Learned estimates of DFT results for possibly hypothetical materials (not calculations):

chalcopyrite magnesium germanium phosphide, germanium-on-magnesium antisite / ML-DD-RSH-CAM (remark: further charges may be stable) / E(0/+) - E_VBM 1.45 eV
CaS3O10 (P2_1/c, monoclinic), arsenic dopant on an oxygen site / ML-r2SCAN with HSE06 band edges (remark: further charges may be stable) / E(0/+) - E_VBM 2.68 eV